Machine-learning estimates, not calculations

Calculations on Ca migration by the interstitial mechanism in SiC [P63mc] (4H, charge +2) with surrogate DFT (r2SCAN) yield a migration barrier of 2.39 eV.
With ML-predicted hybrid DFT (HSE06), we obtain for a nearest-neighbor N_i–Li_i pair in monoclinic hafnium oxide (remark: shallow levels aren't counted) a (3+/2+) CTL above the VBM of 1.79 eV.
Calculations on Sc on Zr's site next to interstitial Cu in monoclinic ZrO2 [P21/c] with ML-hybrid DFT (HSE06) yield a pairing energy (neutral pair from neutral constituents, > 0 is attractive) of 4.6 eV.
Calculations on a nearest-neighbor Ge_Hf–Ge_Hf pair in monoclinic HfZrO4 (HZO) [Pc] (ordered alloy structure) with surrogate hybrid DFT (HSE06) yield a pairing energy (Ge_Hf²⁻ + Ge_Hf²⁻ -> (Ge_Hf–Ge_Hf)⁴⁻, > 0 is attractive) of -0.17 eV.
With ML-estimated hybrid DFT (HSE06), we obtain for a nearest-neighbor Y_Al–W_Al pair in alpha-alumina [R-3c] a pairing energy (E_F at the CBM, > 0 is attractive) of 0.78 eV.
With estimated DFT (r2SCAN), we obtain for Fe interstitial migration in α-quartz silica (net charge 0) a migration barrier of 0.38 eV.
Calculations on a nearest-neighbor F_i–Re_W pair in 2H-tungsten disulfide [P63/mmc] with surrogate hybrid DFT (HSE06) yield a pairing energy (Re_W⁰ + F_i⁻ -> (Re_W–F_i)⁻, > 0 is attractive) of -0.01 eV.
With ML-estimated hybrid DFT (HSE06), we obtain for a nearest-neighbor N_i–Cl_N pair in GaN (gallium nitride) a pairing energy (Cl_N²⁺ + N_i⁺ -> (Cl_N–N_i)³⁺, > 0 is attractive) of -2.45 eV.